formula	symmetry	system	theory	remark	result
Mg3N4W(110) surface	Pmn21	-	ML-r²SCAN	-	E_vac − E_VBM 4.86 eV
Mg5Zr4	I4/mmm	-	ML-r²SCAN	-	predicted VBM–CBM gap 0.00 eV
RhSe2	R-3m	-	ML-r2SCAN+rVV10	-	predicted VBM–CBM gap 0.00 eV
amorphous SiO2/HfO2 with an oxide layer of 75% In and 25% P	-	-	ML-r²SCAN	a learned potential made the glass; this method failed a lab check; the HfO2 is largely crystalline	threshold voltage shift -0.190 V
Be4In7GaS16	R-3m	-	ML-r2SCAN+rVV10	-	compression modulus 80 GPa
CuF5PbRb	I-4m2	-	ML-r2SCAN+rVV10	-	electron effective mass 8.3 m0
S7Sc7Te	I4mm	-	ML-HSE	-	predicted VBM–CBM gap 0.00 eV
fcc Au(110)/trigonal CaSb2O6(10-11)	-	-	ML-r2SCAN+rVV10	this method failed a lab check	work of separation per unit area 0.95 J m⁻²
Sc7AlGa4Ge35Pd8	P-1	-	ML-r²SCAN	-	compression modulus 93 GPa
ZnSe	P63mc	Zn migration by the vacancy mechanism, charge: 2, path: the easiest	ML-r2SCAN on a learned potential's paths	-	migration energy barrier 1.17 eV
a-Se-Te-Ge-Si-Ga (23 at.% Te, 19 at.% Ge, 10 at.% Si and 6 at.% Ga, balance Se)	-	-	ML-r2SCAN+D3	a learned potential made the glass	predicted gap without tail states 1.39 eV
Au4LaPt3Zn5	C2/m	-	ML-r2SCAN, quasi-harmonic to first order	-	direction-averaged linear expansion coefficient α_L(300 K) computed with the r2SCAN functional 14.4 ppm/°C